Within ML-r2SCAN+rVV10, BiFeO₃(112̄0) [R3c] on Ca₃PN(110) [Pm3̄m] (remark: this method failed a lab check) is found to have a work of separation of 1.8 J/m².

non-crystalline S₅₃As₂₂Ge₁₅Ga₁₀ was studied in ML-r2SCAN+D3 (remark: a learned potential made the glass), where its formation energy equals -0.3 eV/atom.

Within ML-r²SCAN, In₃GaAl₈P₁₂ (P1, #1) (remark: without LO-TO splitting) is found to have a highest zone-center phonon of 442 cm⁻¹.

Within ML-r²SCAN, LaIr₃B₂ (P6/mmm, #191) is found to have a mean linear thermal expansion at 300 K of 9 ppm/K.

the amorphous Ho₀.₇Si₀.₃O₁.₆₅–GaN interface was studied in ML-r2SCAN with hybrid band edges (remark: a learned potential made the glass; this method failed a lab check; 4f levels left out), where its electron barrier equals 2.3 eV.

RbTl₂ScF₆ (P2₁/c, #14) was studied in ML-r²SCAN, where its electron effective mass equals 0.8 electron masses.

crystalline Ti₃Pt in contact with amorphous Al₂O₃ was studied in ML-r²SCAN (remark: a learned potential made the glass), where its unrelaxed work of separation equals 3.9 J/m².

KNaSrCl₄ (P3₁, #144) was studied in ML-r²SCAN, where its shear modulus equals 10 GPa.

crystalline Zr3MoC4 on amorphous Al2O3 was studied in ML-r²SCAN (remark: a learned potential made the glass; this method failed a lab check), where its effective work function equals 3.9 eV.

Within ML-r²SCAN, a-Nb₇₄Zn₁₃B₁₃ (remark: a learned potential made the glass) is found to have a formation energy of 0.0 eV/atom.

The (101̄3) surface of ZnMo (P6₃/mmc, #194) was studied in ML-r²SCAN, where its surface energy equals 2.0 J/m².

Sr₃CaBeF₁₀ (P6₃22, #182) was studied in ML-r²SCAN, where its shear modulus equals 32 GPa.